Machine-learning estimates for known or invented materials

When Ca diffusion via vacancies in monoclinic Ca₂TiNbO₆ (space group P2₁/m) (ion charge: 2, path: the easiest) is calculated with ML-r2SCAN+U on a learned potential's paths, the barrier height for migration is 2.5 eV.

We ran ML-HSE06 on a learned potential's paths on Ba diffusion via vacancies in orthorhombic BaTi₂O₅ (space group Cmcm) (ion charge: 2, path: the easiest) and found that its barrier height for migration is 1.8 eV.